Neural-network predictions for possibly hypothetical materials (not simulated directly):

- Ag3Cu9Pd6TeZn3 [#194]: ML-DFT (r2SCAN) stiffness matrix element C12 116 GPa
- Ni8InO8 [Fm-3m]: ML-DFT (r2SCAN) stiffness matrix element C12 134 GPa
- P2Se6Sr2 [#14]: ML-DFT (r2SCAN) stiffness matrix element C12 21 GPa
- Gd2HgP12Sn [#2]: ML-r2SCAN+rVV10 stiffness matrix element C12 33 GPa
- FeGd3O3S3 [#193]: ML-r2SCAN and HSE06 stiffness matrix element C12 73 GPa
- F4Li2Zn [#62]: ML-DFT (r2SCAN) stiffness matrix element C12 37 GPa
- La2B2Se3S3 [C2/m]: ML-r2SCAN+rVV10 and r2SCAN stiffness matrix element C12 33 GPa
- Hf2NiP2 [#194]: ML-DFT (r2SCAN) stiffness matrix element C12 133 GPa
- LaNV3 [#3]: ML-DFT (r2SCAN) stiffness matrix element C12 72 GPa
- CuFe7 [#187]: ML-DFT (r2SCAN) stiffness matrix element C12 125 GPa
- AsGeLiO5 [#62]: ML-DFT (r2SCAN) stiffness matrix element C12 69 GPa
- Cu4Mn3Sn4Ti2Zn18 [#187]: ML-DFT (r2SCAN) stiffness matrix element C12 66 GPa
- AuCd2K [#63]: ML-DFT (r2SCAN) stiffness matrix element C12 21 GPa
- Zr6RhAl2 [P-62m]: ML-DFT (r2SCAN) stiffness matrix element C12 80 GPa
- BiMg2SbSr [#156]: ML-r2SCAN+rVV10 and r2SCAN stiffness matrix element C12 22 GPa
- MnN2Zr [#33]: ML-DFT (r2SCAN) stiffness matrix element C12 119 GPa
- C4NiO12Pb3 [#1]: ML-r2SCAN+U stiffness matrix element C12 48 GPa
- orthorhombic CrDyO3: ML-r2SCAN+U stiffness matrix element C12 144 GPa
- Ga3ZnZr5 [#193]: ML-DFT (r2SCAN) stiffness matrix element C12 78 GPa
- Al2K2STe3 [#5]: ML-DFT (r2SCAN) stiffness matrix element C12 14 GPa
- HfSm2 [#63]: ML-DFT (r2SCAN) stiffness matrix element C12 33 GPa
- Au2Mn2Te [#12]: ML-DFT (r2SCAN) stiffness matrix element C12 68 GPa
- O3Se3Sn2Zr [#63]: ML-DFT (r2SCAN) stiffness matrix element C12 35 GPa
- B2O5Si [#14]: ML-DFT (r2SCAN) stiffness matrix element C12 37 GPa
- F4I2N12O2Rb4 [#2]: ML-r2SCAN+rVV10 stiffness matrix element C12 16 GPa
- DyMo2O8Rb [#60]: ML-DFT (r2SCAN) stiffness matrix element C12 22 GPa
- Hf2N [R-3m]: ML-DFT (r2SCAN) stiffness matrix element C12 105 GPa
- Ag2FeSc3 [#25]: ML-DFT (r2SCAN) stiffness matrix element C12 62 GPa
- MnMoN [#147]: ML-r2SCAN+rVV10 stiffness matrix element C12 130 GPa
- B2Cu3O6 [#58]: ML-r2SCAN+U stiffness matrix element C12 58 GPa
- Al3Cu6GaZn2 [#123]: ML-r2SCAN+rVV10 stiffness matrix element C12 79 GPa
- AuBi6Rh [#12]: ML-DFT (r2SCAN) stiffness matrix element C12 43 GPa